Estimates, from a fitted model

Columns: ML-estimated lattice constant a [Å]; ML-estimated Hill shear modulus [GPa]
tetragonal C28H16F6AsSe4 (P-421c, No. 114) is 10.79 5.3
hexagonal Ba5Sb2Cl2O9 (P63/mmc, No. 194) is 6.91 26.3
tetragonal DySb2O4H (P4212, No. 90) is 6.83 26.8
tetragonal sodium thallium oxide (Na5TlO4) (P42/nmc, No. 137) is 7.08 25.3
tetragonal potassium barium oxide (K0.81Ba0.19O2) (I4/mmm, No. 139) is 4.702 11.5
Ti4N3 (R3c) is 5.438 139
GaN0.9Sb0.1 (P63mc) is 3.695 93
hexagonal palladium vanadium germanide (Pd1.9V0.1Ge) (P-62m, No. 189) is 7.59 39.0
K3ErAs2O8 (P-3m1) is 5.916 28.8
hexagonal Ti6Bi2Ru intermetallic (P-62m, No. 189) is 7.61 52
tetragonal samarium cobalt silicide (SmCo2Si2) (I4/mmm, No. 139) is 3.912 92
In1.96Ni2.325Co0.775Se1.18S0.72 (R-3m) is 5.162 39.8
tetragonal CaRh1.29Ni0.58Ge1.99Bi0.01 (I4/mmm, No. 139) is 4.201 52
cubic barium magnesium potassium fluoride (Ba0.41Mg0.59KF3) (Pm-3m, No. 221) is 4.509 36.7
rhombohedral Cs3B6ClO10 (R3m, No. 160) is 11.14 27.4
trigonal Fe2SO2 (P-3m1, No. 164) is 5.010 39.9
tetragonal manganese platinum phosphide (Mn2PtP) (I-4m2, No. 119) is 5.308 59
cubic Pb0.996S0.976I0.0252O0.0028 (Fm-3m, No. 225) is 6.094 28.4
rhombohedral barium potassium cobalt silicide (BaK2Co2Si2) (R-3m, No. 166) is 4.925 12.0
cubic TaAlCu2 intermetallic (Fm-3m, No. 225) is 5.906 63
CaZn5Sb4 (P-3m1) is 4.467 17.4
tetragonal Ag2Au intermetallic (I4/mcm, No. 140) is 4.582 33.2
rhombohedral calcium scandium rhodium oxide (Ca3ScRhO6) (R-3c, No. 167) is 9.04 72
tetragonal iron molybdenum selenide (FeMo2Se6) (P42/mnm, No. 136) is 4.184 21.3
NbFe6Ge5.95Si0.05 (P6/mmm) is 4.928 93
cubic lanthanum copper ruthenium sulfide (LaCu3Ru4S12) (Im-3, No. 204) is 8.64 45.6
cubic Pr4BPt (F-43m, No. 216) is 12.71 23.2
cubic CoMnK2C6N6 (Fm-3m, No. 225) is 9.82 18.7
cubic holmium lanthanum sulfide (HoLaS) (P213, No. 198) is 4.624 31.6
tetragonal NiBa2K2Se2O2 (I4/mmm, No. 139) is 4.935 18.8
tetragonal Ta0.75Nb19.65Ge3.9Ru5.7 (P42/mnm, No. 136) is 7.18 98
hexagonal rhodium gold selenide (Rh2AuSe3) (P6/mmm, No. 191) is 5.735 31.7